Output of a DFT surrogate for known or invented materials:

With ML-r2SCAN+rVV10, we obtain for Fr2Sr(CO3)2 in Cmm2, No. 35 an electron effective mass of 0.5 m_e.
Calculations on CaCo2(AgO4)2·4H2O in Pc, No. 7 with ML-r²SCAN yield an electron effective mass of 2.5 m_e.
With ML-r²SCAN, we obtain for BaInNbO6 in C2 an electron effective mass of 3 m_e.
With ML-r2SCAN+rVV10, we obtain for Ca4EuInPb2I15 in Cmce, No. 64 an electron effective mass of 0.8 m_e.
Calculations on SrY2MgO5 in Immm, No. 71 with ML-r²SCAN yield an electron effective mass of 0.7 m_e.
Calculations on C7H3O2N2Cl in P-1 with ML-r2SCAN+rVV10 yield an electron effective mass of 6 m_e.
Calculations on K2Sr2TiSe4S in Pbam with ML-r2SCAN+rVV10 yield an electron effective mass of 2.6 m_e.
Calculations on CsPuHBr6 in P1, No. 1 with ML-r2SCAN+rVV10 yield an electron effective mass of 26 m_e.
Calculations on copper(II) carbodiimide in Cmcm, No. 63 with ML-r²SCAN yield an electron effective mass of 1.1 m_e.
Calculations on Sr4Sb2Se in I-42d, No. 122 with ML-r2SCAN+rVV10, without spin-orbit coupling yield an electron effective mass of 0.6 m_e.
Calculations on BiAlTeCl4 in I-4, No. 82 with ML-r²SCAN yield an electron effective mass of 2.6 m_e.
Calculations on Dy2In8Sb4Te7Se2 in P-1 with ML-r2SCAN+rVV10 yield an electron effective mass of 0.20 m_e.
Calculations on Ba2Ac2NbBiO9 in C2/m, No. 12 with ML-r²SCAN yield an electron effective mass of 1.1 m_e.
Calculations on ZnNiSiO4 in Cmcm, No. 63 with ML-r2SCAN+U yield an electron effective mass of 0.4 m_e.
Calculations on TlCo(SO4)2 in C2/c with ML-r2SCAN+U yield an electron effective mass of 9 m_e.
Calculations on C4H9B5La2O15 in Cc, No. 9 with ML-r2SCAN+rVV10 yield an electron effective mass of 25 m_e.
Calculations on SrAl2P2 in P21/c, No. 14 with ML-r²SCAN yield an electron effective mass of 0.7 m_e.
Calculations on manganese chloride in R-3m, No. 166 with ML-r2SCAN+U+rVV10 yield an electron effective mass of 2.0 m_e.
With ML-r2SCAN+rVV10, we obtain for C14H16FN5O3 in P-1 an electron effective mass of 8 m_e.
With ML-r²SCAN, we obtain for Y12Np2TaIn2O29 in P-1, No. 2 an electron effective mass of 24 m_e.
With ML-r²SCAN, we obtain for Mg2CuSeO3F3 in Pnma, No. 62 an electron effective mass of 4 m_e.
Calculations on K3ScAsPO8 in Pbca, No. 61 with ML-r2SCAN+U yield an electron effective mass of 0.7 m_e.
With ML-r²SCAN, we obtain for Ca2LaVN4 in Pmn21 an electron effective mass of 1.7 m_e.
Calculations on VSi31O64 in C2, No. 5 with ML-r²SCAN yield an electron effective mass of 27 m_e.
Calculations on BaNi(CO3)2 in R-3m, No. 166 with ML-r2SCAN+U yield an electron effective mass of 4 m_e.
Calculations on CsAuTeSe2 in C2/m, No. 12 with ML-r2SCAN+rVV10 yield an electron effective mass of 0.4 m_e.
Calculations on Cs2CdSiSe4 in I-42m with ML-r2SCAN+rVV10 yield an electron effective mass of 0.4 m_e.
With ML-r²SCAN, we obtain for CuGa2Si2N5 in P-6m2, No. 187 an electron effective mass of 0.4 m_e.
Calculations on AgBi2F8 in C2/m, No. 12 with ML-r²SCAN yield an electron effective mass of 13 m_e.
With ML-r2SCAN+rVV10, we obtain for Cs3GaTe3 in Pnma, No. 62 an electron effective mass of 1.0 m_e.
Calculations on Tl3Mg2PaS6 in C2/m, No. 12 with ML-r²SCAN yield an electron effective mass of 10 m_e.
With ML-r2SCAN+rVV10, we obtain for Ca2MgSnSe4 in P-1 an electron effective mass of 0.4 m_e.